Estimates, from a fitted model

For each compound: ML-estimated band gap [electron volts]; ML-estimated bulk modulus K [GPa]; ML-estimated mean atomic volume [Å³]
K2Sn0.25Si0.75As2S6 2.13 19 25.6
Nd3FeGaTe7 0.43 44 29.3
Cu2ZnSn0.68Ge0.32Se4 1.08 63 22.6
O0.92S0.08 3.75 7.2 15.37
P42/mnm TlAg5S0.45O2.55 1.16 60 17.26
Hf0.85Zr0.15O2 5.43 190 11.43
Sr(OH)Cl 6.42 36 17.37
Eu3Ga2In3As3P4 0.67 56 24.6